All results below come from a machine-learned surrogate that estimates what the named method would give; none is a calculation or measurement. Some random noise has been added.

Going by ML-estimated r2SCAN+rVV10, the relaxed film-substrate work of separation for ZrO2(-111) (baddeleyite structure) coated with Tl(0001), with C at an areal density of 12.8 nm^-2 at the boundary (remark: this method failed a lab check: a work of adhesion's change between two substrates) should be 0.3 J/m².
This section concerns substitutional Cl on the Si site immediately neighbouring H at an interstitial site in Si (Fd-3m), whose neutral binding energy (referenced to the two isolated neutral defects, positive if pairing is favoured) in ML-estimated HSE06 is about 1.86 eV.
If ML-estimated r2SCAN is used for the Fe interstitial at the interface of Si(001) with an overlayer of Sc (remark: an idealized interface), the resulting interface segregation energy (referenced to the dopant inside the semiconductor, negative if the best interface site attracts it) is about -1.9 eV.
The entry for an interstitial Cu atom at the plane of contact between Ir and SiGe(110) (remark: an idealized interface) records the ML-estimated r2SCAN segregation energy (energy change on moving the dopant from inside the semiconductor to its most stable interface site) as -2.1 eV.
The ML-estimated r2SCAN functional places the bulk-to-interface transfer energy (dopant energy at the best interface site minus that in the semiconductor) for an interface between Au and Ge(001) containing interstitial Hf (remark: an idealized interface) at -3.6 eV.
Based on ML-estimated HSE06, the binding energy (separated minus paired, all defects neutral) for the nearest-neighbour pair of the Au_Zn substitutional defect and F substituting for Se in zinc-blende ZnSe is estimated at 2.63 eV.
Entry for a vacant S site immediately neighbouring substitutional Ba on the Zn site in ZnS (F-43m): ML-estimated HSE06 association energy (energy released on pairing, with all species neutral) = 1.35 eV.
Entry for a cluster of one Sb substituted next to a vacancy in silicon with the Cu_i defect attached (remark: all defects neutral): ML-estimated HSE06 interstitial trapping energy = about 3.3 eV.
Note that the ML-estimated r2SCAN solute segregation energy (energy with the dopant at its preferred interface site less that with it in the semiconductor) for a single Zn interstitial at the junction of amorphous HfO2 and Si3Ge(001) (remark: an idealized interface; a learned potential made the glass) is about -1.9 eV.
The ML-estimated HSE06 pair dissociation energy (energy needed to split the neutral pair into isolated neutral defects) for the Ta_In substitutional defect immediately neighbouring a vacancy on the In sublattice in InGaZnO4 (P2/m) is 3.8 eV.
Next is a single vanadium interstitial at the junction of BeAu and Si(001) (remark: an idealized interface), where ML-estimated r2SCAN puts the segregation energy (final minus initial energy as the dopant leaves the semiconductor interior for the best interface site) at about -1.82 eV.
Using ML-estimated r2SCAN, we find that the bulk-to-interface transfer energy (dopant energy at the best interface site minus that in the semiconductor) for one W atom in an interstitial position sitting between the NiGa film and the Si(111) surface (remark: an idealized interface) is -3.4 eV.
Method: ML-estimated HSE06; property: binding energy (energy released when two neutral defects form a neutral pair); structure: one Ru atom in place of a host Si atom immediately neighbouring Ga occupying one Si site in SiGe (F-43m); value: -0.05 eV.
The table lists the ML-estimated HSE06 pairing energy (isolated neutral defects minus neutral pair, positive if bound) for H at a site normally held by O and C substituting for O on neighbouring sites in LaAlO3 (R-3c) as 0.8 eV.
Q: What is the ML-estimated HSE06 binding energy (cost of moving the two defects far apart, all species neutral) for a single Zr interstitial directly beside an extra H atom between lattice sites in bixbyite Y2O3? A: 2.29 eV.
